# Learned estimates of DFT results for known or invented materials (not calculations)

ML-r2SCAN+U run on NdErB8H4Se16Cl2 (R3) finished: F_vib(100 K) = 72.3 meV/atom